According to ML-r²SCAN+rVV10, Cs$_{6}$UO$_{6}$ [R$\bar{3}$] has an electron band mass of 11 m0.
According to ML-r²SCAN+rVV10, C$_{13}$H$_{10}$ClN$_{3}$O$_{3}$ [P$\bar{1}$] has an electron band mass of 8 m0.
According to ML-r2SCAN, LaHfV$_{3}$O$_{11}$ [C2/m] has an electron band mass of 1.9 m0.
According to ML-r2SCAN, Ba$_{4}$P$_{6}$O$_{19}$ [P$\bar{1}$] has an electron band mass of 0.5 m0.
According to ML-r²SCAN+rVV10, InPCl2 [P3m1] has an electron band mass of 0.5 m0.
At the ML-r2SCAN level, Ba$_{2}$ScNbO$_{6}$ [P2$_{1}$/c] shows an electron band mass of 0.7 m0.
According to ML-r²SCAN+rVV10, C$_{12}$H$_{8}$In$_{3}$N$_{14}$O$_{6}$ [P$\bar{1}$] has an electron band mass of 19 m0.
At the ML-r²SCAN+rVV10 level, FrLiCu$_{2}$I$_{4}$ [I222] shows an electron band mass of 0.6 m0.
According to ML-r2SCAN, Lu2ScAl5O12 [P21] has an electron band mass of 1.4 m0.
At the ML-r²SCAN+rVV10 level, Rb2PtAs2Se6 [P-3] shows an electron band mass of 0.6 m0.
At the ML-r2SCAN level, Zn3P2 [P42/nmc] shows an electron band mass of 0.23 m0.
According to ML-r2SCAN, HgWO4 [C2/c] has an electron band mass of 1.1 m0.
According to ML-r2SCAN, Ra$_{2}$La$_{2}$ZnW$_{2}$O$_{12}$ [R$\bar{3}$] has an electron band mass of 3 m0.
According to ML-r2SCAN, BaCaZr2As4O16 [P-3] has an electron band mass of 1.8 m0.
According to ML-r²SCAN+U, C$_{8}$H$_{8}$N$_{2}$Na$_{2}$O$_{14}$U [P$\bar{1}$] has an electron band mass of 33 m0.
At the ML-r²SCAN+U level, KTiF$_{4}$ [Cmcm] shows an electron band mass of 13 m0.
At the ML-r²SCAN+rVV10 level, Rb$_{3}$FrCu$_{2}$P$_{2}$ [Pm] shows an electron band mass of 0.4 m0.
According to ML-r²SCAN+rVV10, C$_{24}$H$_{26}$N$_{2}$O$_{2}$Si$_{2}$ [P$\bar{1}$] has an electron band mass of 6 m0.
According to ML-r2SCAN, Ag$_{2}$CaO$_{4}$ [I4$_{1}$/a] has an electron band mass of 2.3 m0.
According to ML-r²SCAN+rVV10, C$_{12}$H$_{16}$N$_{2}$O$_{12}$ [P$\bar{1}$] has an electron band mass of 6 m0.
According to ML-r²SCAN+rVV10, Nb2Bi2TeH15C16O9 [P-1] has an electron band mass of 6 m0.
According to ML-r2SCAN, Li$_{2}$CdTiS$_{4}$ [I$\bar{4}$2m] has an electron band mass of 1.7 m0.
At the ML-r2SCAN level, K$_{2}$GeTe$_{4}$ [P2$_{1}$/c] shows an electron band mass of 1.0 m0.
At the ML-r²SCAN+rVV10 level, the cesium platinum uranium selenide Cs2Pt3USe6 [#9] shows an electron band mass of 3 m0.